Estimated by a model fitted to DFT

Pb(100) [Fm3̄m] grown on Mo₅Si₃(100) [I4/mcm] / ML-estimated r2SCAN+rVV10 / W_sep 2.37 J m-2
Fm-3m VN(100) on Ibam SiSe2(010) / ML-estimated r2SCAN+rVV10 (remark: this method failed a lab check: work of separation) / W_sep 0.45 J m-2
Ce(001) on KBr(001) (rock salt structure) / ML-estimated r2SCAN+rVV10 (remark: this method failed a lab check: a work of adhesion's change between two substrates) / W_sep 0.36 J m-2
CoSi₂(110) [Fm3̄m] grown on Ba₂ZrS₄(001) [I4/mmm] / ML-estimated r2SCAN+rVV10 (remark: this method failed a lab check: work of separation) / W_sep 0.96 J m-2
Ta₂C(0001) [P3̄m1] grown on GaN(101̄0) [P6₃mc] / ML-estimated r2SCAN+rVV10 (remark: this method failed a lab check: work of separation) / W_sep 3.96 J m-2
Cs(100) [Im3̄m] grown on Ba₂ZrO₄(001) [I4/mmm] / ML-estimated r2SCAN+rVV10 (remark: this method failed a lab check: work of separation) / W_sep 0.21 J m-2
Pm-3m BaSnO3(100) on Fm-3m LiBr(100) / ML-estimated r2SCAN+rVV10 / W_sep 0.9 J m-2
I4/mmm Pt2Si(100) on P4/mmm Sr2Nb5O9(001) / ML-estimated r2SCAN+rVV10 / W_sep 1.73 J m-2
TaIr₃(100) [Pm3̄m] grown on InTe(100) [Fm3̄m] / ML-estimated r2SCAN+rVV10 / W_sep 2.56 J m-2
CoAl(110) on Li3PO4(010) (lithiophosphate structure) / ML-estimated r2SCAN+rVV10 (remark: this method failed a lab check: a work of adhesion's change between two substrates) / W_sep 0.52 J m-2
NdCd(100) [Pm3̄m] grown on Ta₂B(101) [I4/mcm] / ML-estimated r2SCAN+rVV10 / W_sep 3.31 J m-2
C2/c Ta6S(001) on P6/mmm ZrB2(11-20) / ML-estimated r2SCAN+rVV10 / W_sep 5.51 J m-2
Pm-3m FeCo(110) on P-3m1 SiTe2(01-11) / ML-estimated r2SCAN+rVV10 / W_sep 2.55 J m-2
Cu(111)/ζ-Fe2N-type Mo₂C(110) interface / ML-estimated r2SCAN+rVV10 (remark: this method has passed no lab check, and failed one on pairs that react) / W_sep 3.34 J m-2
Yb(100) [Fm3̄m] grown on ZrTe(101̄0) [P6̄m2] / ML-estimated r2SCAN+rVV10 / W_sep 1.63 J m-2
TiSi₂(111) [Fddd] grown on PbBr₂(100) [Pnma] / ML-estimated r2SCAN+rVV10 (remark: this method failed a lab check: work of separation) / W_sep 0.35 J m-2